# ML estimates for materials that may not exist (not calculations)

According to ML-r2SCAN+rVV10, the (210) surface of Rb3HPo (Pm-3m) has an ionisation energy of 3.09 eV.
At the ML model of a dielectric-dependent hybrid+SOC level, the junction between β-Ga1.5Al0.5O3 and β-In0.5Al1.5O3 on β-Al0.75In0.5Ga0.75O3(−201) (remark: this method failed a lab check) shows a conduction band lineup (second layer measured from the first layer) of 0.74 eV.
According to ML-r2SCAN+rVV10, C12H8CuN8MnS4 (C2/c) has a formation energy from the elements of 0.05 eV/atom.
According to ML-r2SCAN+D3, a-As26Te62S12 (remark: a learned potential made the glass) has an estimated Eg (without band tails) of 1.02 eV.
At the ML-HSE06 level, Mg10Mn3O16 (C2/m) shows an estimated energy band gap of 4.00 eV.
At the ML-r2SCAN+U level, the (10-14) face of FeV3(AsO4)6 (R3) shows a specific surface energy of 0.74 J m-2.
According to ML-r2SCAN+rVV10, monolayer SnSe on an Ir (111) electrode has a Wad (unrelaxed) of 1.81 J m-2.
At the ML-r²SCAN level, PdAgAu2 (P4/mmm) shows a formation energy from the elements of -0.11 eV/atom.